# Surrogate-model predictions for known or invented materials (not first-principles results)

We ran ML-HSE06 + spin-orbit coupling on the Ga0.75In0.25P/Al0.5In0.5P heterojunction grown on GaAs(001) (remark: this method failed a lab check) and found that its hole barrier from the first layer into the second is 0.36 eV. We ran ML-r2SCAN+U on SrCo3(PS4)3 (space group Imma) (at 300 K) and found that its isotopically pure lattice thermal conductivity is 1.77 W/(m K).